Output of a DFT surrogate for known or invented materials.

| Compound | Space group | System | Method | Remark | Result |
|---|---|---|---|---|---|
| Rh4MnZr3Ca4 | P4/nmm | (100)-oriented surface | ML-r²SCAN+rVV10 | - | workfunction 3.12 eV |
| LiFeSbSe5H | P-1 | - | ML-r²SCAN+U | - | elastic shear modulus 11.7 GPa |
| cubic germanium(110) with a tetragonal titanium trialuminide (001) overlayer | - | - | ML-r²SCAN+rVV10 | this method failed a lab check | W_sep 2.54 J m⁻² |
| P63/mmc Ti3Al(0001) on Pmc21 ScAlN2(010) [wurtzite (10-10)] | - | - | ML-r²SCAN+rVV10 | this method failed a lab check | W_sep 2.95 J m⁻² |
| GaSn2Bi | I-42d | - | ML-PBEsol | - | formation enthalpy 0.11 eV/atom |
| In0.125Al0.3125Ga0.5625P/AlP0.3125As0.6875 heterojunction, coherently strained to (110)-oriented GaAs | - | - | ML-HSE06 + SOC | this method failed a lab check | conduction-band edge of the second layer above that of the first layer -0.15 eV |
| vanadium(110)/single-layer antimony telluride junction | - | - | ML-r²SCAN+rVV10 | - | energy per unit area to separate the interface into unrelaxed slabs 3.90 J m⁻² |
| Nb3In | Pm-3m | (111) surface | an ML model of the study of adsorption in HSE06+D4 (starting from r²SCAN's structures) | - | E_ads of OH (HSE06+D4) -2.00 eV |
| Rh2PuS2O4 | P-3c1 | - | ML-HSE06 | - | predicted band-gap energy 0.14 eV |
| monolayer Sb2Te3 on Ag(100) | - | - | ML-r²SCAN+rVV10 with HSE06 band edges | this method failed a lab check | E_c − E_F at the interface -0.30 eV |
| rhombohedral indium fluoride (10-11)/monoclinic zinc tungstate (110) heterointerface | - | - | ML-r²SCAN+rVV10 with HSE06 band edges | - | valence-band edge of the film above that of the substrate -1.93 eV |
| SrPa2O6 | P-31m | - | ML-r²SCAN+rVV10 | - | direction-averaged phonon thermal conductivity of the isotopically pure crystal at 300 K from the Boltzmann transport equation with r2SCAN 5.5 W/(m K) |